amorphous Mo77H23 at 1.887 g/cm³ was studied in ML-r²SCAN+rVV10 (remark: a learned potential made the glass), where its modulus of elasticity equals 164 GPa. Within ML-r²SCAN+rVV10, a-La15.8Ti12.2Hf7.9O64 (remark: a learned potential made the glass) is found to have a modulus of elasticity of 101 GPa.